Estimates from a network trained on simulations for real and hypothetical materials (not first-principles results).

SnCuAs2 in I4/mmm, #139
functional: ML-DFT (r2SCAN)
width of hyperbolic range: 0.000 eV